ML-r²SCAN gives CN2Y4Zn (#187) an optical reflectivity R at 450 nm of 32 %.
ML-r²SCAN predicts that La2Mn3Cu9Pd7 (P-6) has an optical reflectivity R at 450 nm of 53 %.
ML-r²SCAN gives MoNb3Zr2 (#65) an optical reflectivity R at 450 nm of 56 %.
ML-r²SCAN gives AlC2FeTi4 (#187) an optical reflectivity R at 450 nm of 48 %.